Surrogate-model predictions

crystal, theory, remark, work of separation W_sep [J/m^2]
Immm CsO(010) on R-3c Ga2O3(0001), ML-r2SCAN+rVV10, -, 1.2
Mo2B(101) (I4/mcm)/NaScO2(10-14) (R-3m), ML-r2SCAN+rVV10, this method failed a lab check: work of separation, 1.1
NiGe(001) (Pnma)/VIr3(100) (Pm-3m), ML-r2SCAN+rVV10, -, 4.1
YRh2(111) (Fd-3m)/ZrS3(001) (P21/m), ML-r2SCAN+rVV10, this method failed a lab check: work of separation, 2.1
Fm-3m ZrN(100) on P-6m2 WN(10-10), ML-r2SCAN+rVV10, -, 2.5
I4/mmm Y2BiO2(001) on Pnma LaScO3(100), ML-r2SCAN+rVV10, this method failed a lab check: work of separation, 1.4
TiO(20-1) (C2/m)/NiTe2(0001) (P-3m1), ML-r2SCAN+rVV10, -, 1.6
Be(0001) on a ruthenium diboride-type RuB2(110) substrate, ML-r2SCAN+rVV10, "this method has passed no lab check, and failed one on pairs that react", 3.9
Pm-3m HfRu(110) on Cmce P(010), ML-r2SCAN+rVV10, this method failed a lab check: work of separation, 2.4
Ag(110) (Fm-3m)/YPd3(111) (Pm-3m), ML-r2SCAN+rVV10, -, 2.3
P63/mmc Zr(0001) on R-3m Bi2Te3(0001), ML-r2SCAN+rVV10, this method failed a lab check: work of separation, 2
CoGe2(110) (Cmce)/IrGe(001) (Pnma), ML-r2SCAN+rVV10, -, 2.7
Pnma Pt3Ge2(100) on Fm-3m Cs2TeBr6(111), ML-r2SCAN+rVV10, this method failed a lab check: work of separation, 0.6
I4/mcm Mo5Ge3(110) on P3221 SiO2(10-11), ML-r2SCAN+rVV10, this method failed a lab check: work of separation, 2.8
Hf2Ge(112) (I4/mcm)/Cd(0001) (P63/mmc), ML-r2SCAN+rVV10, -, 2.1
Nb(110) (Im-3m)/GeSe(001) (Pnma), ML-r2SCAN+rVV10, this method failed a lab check: work of separation, 2.8